ML-hybrid DFT (HSE06) predicts that a-GaTeSe (atomic ratio Ga:Te:Se = 7:28:65) (remark: a learned potential made the glass) has an estimated gap without tail states of 1.54 eV. ML-DFT (r2SCAN) predicts that a-Si–Mg–Al–O (16.1 at.% Si, 12.6 at.% Mg, 10.6 at.% Al and 60.7 at.% O) (remark: a learned potential made the glass) has an estimated gap with tail states of 4.24 eV. ML-hybrid DFT (HSE06) gives a-GaGeS (atomic ratio Ga:Ge:S = 23:31:46) (remark: a learned potential made the glass) an estimated gap without tail states of 2.12 eV. ML-DFT (r2SCAN) gives a-Si–La–O–N (31.7 at.% Si, 3.9 at.% La, 54.7 at.% O and 9.7 at.% N) (remark: a learned potential made the glass) an estimated gap with tail states of 3.64 eV. ML-hybrid DFT (HSE06) gives amorphous Ge24Si6Se70 (remark: a learned potential made the glass) an estimated gap without tail states of 2.39 eV. ML-r2SCAN+D3 predicts that amorphous Sb48S46Te6 (remark: a learned potential made the glass) has an estimated gap without tail states of 1.44 eV. ML-hybrid DFT (HSE06) gives a-Si–Sc–Ta–O–N (21.3 at.% Si, 13.9 at.% Sc, 1.5 at.% Ta, 55.7 at.% O and 7.6 at.% N) (remark: a learned potential made the glass) an estimated gap with tail states of 4.65 eV. ML-hybrid DFT (HSE06) predicts that a-GeAsSbTeS (atomic ratio Ge:As:Sb:Te:S = 24:43:6:8:19) (remark: a learned potential made the glass) has an estimated gap without tail states of 1.61 eV.